Approximate values: calculated results with some random noise added.

In the approximate hybrid DFT (HSE06) description of Sn in place of Al or Ga at the interface of AlN on GaN(0001) (2.85×10¹⁴ per cm²), the E_seg (relative to bulk AlN) is about -0.3 eV.
For the E_seg (relative to bulk Si₀.₅Ge₀.₅) for a substitutional Sb impurity (Ge or Si site) at the Si₀.₅Ge₀.₅-on-Si(110) interface (sheet concentration of 0.6×10¹⁴ atoms/cm²) (remark: the alloy is an ordered stand-in), the approximate DFT (r2SCAN) value is about -0.03 eV.
The short answer is that the approximate hybrid DFT (HSE06) E_seg (relative to bulk GaAs) for Cu_i at the GaAs/Ge(001) heterointerface (sheet concentration of 1.55×10¹⁴ atoms/cm²) (remark: another sort of site lies lower) is -0.45 eV.
Evaluating the E_seg (relative to bulk Al₀.₅Ga₀.₅As) for Bi substituting for As at the Al₀.₅Ga₀.₅As/GaAs(001) heterointerface (sheet concentration of 1.56×10¹⁴ atoms/cm²) with approximate hybrid DFT (HSE06) gives -0.1 eV.
